Surrogate-model predictions

[surrogate HSE06] indium phosphide, Se_P–Ge_In: Eb (positive means attraction) for (Ge_In–Se_P) (q = +2) from Ge_In (q = +1) + Se_P (q = +1) = -0.52 eV